Machine-learning estimates, not calculations

Bi(01-12) (R-3m)/Hf(10-10) (P6<sub>3</sub>/mmc) interface by ML-predicted r2SCAN+rVV10 -> work of separation 2.54 J/m²
Im-3m Li(100) on P21/m Ir4Si5(001) by ML-predicted r2SCAN+rVV10 -> work of separation 2.43 J/m²
Fm-3m Al(111) on R-3m LaCuO2(11-20) by ML-predicted r2SCAN+rVV10 (remark: this method failed a lab check: work of separation) -> work of separation 1.18 J/m²
C2/c CaAl4O7(100) on Pnma GdAlO3(110) by ML-predicted r2SCAN+rVV10 -> work of separation 2.61 J/m²
CsF(100) (Fm-3m)/InPO<sub>4</sub>(112) (Cmcm) interface by ML-predicted r2SCAN+rVV10 -> work of separation 0.54 J/m²
LaPb<sub>3</sub>(110) (Pm-3m)/Zr<sub>2</sub>Si(211) (I4/mcm) interface by ML-predicted r2SCAN+rVV10 -> work of separation 2.03 J/m²
Zr-terminated 211 MAX-structured Zr<sub>2</sub>SnC(0001)/CuAu(101) interface by ML-predicted r2SCAN+rVV10 (remark: this method has passed no lab check, and failed one on pairs that react) -> work of separation 3.75 J/m²
P213 RhSi(110) on P63/mcm Zr5Al3C(10-10) by ML-predicted r2SCAN+rVV10 -> work of separation 3.48 J/m²